Surrogate-model predictions

## 2H-AlN, I in place of one N atom paired with Mg at an Al site
ML-predicted HSE06 results
binding energy (positive if they attract) (I_N(+2) + Mg_Al(-1) → I_N–Mg_Al(+1)): 1.54 eV

## hexagonal BN, F_i-K_i complex
estimated HSE06 results
remark: shallow levels aren't counted
transition level for +2/0 relative to the VBM: 0.12 eV

## crystalline InGaZnO4, with Ga and Zn ordered in rows, first-neighbour pair formed by In at a site normally held by Ga and one Sc atom in place of a host Ga atom
surrogate HSE06 results
remark: shallow levels aren't counted
energy of the +1/0 transition above the valence band top: 0.1 eV

## zinc-blende SiGe (F-43m), B replacing a Si atom next to a C atom occupying a Ge site, an ordered alloy
ML-estimated HSE06 results
binding energy of the -1 complex: -0.48 eV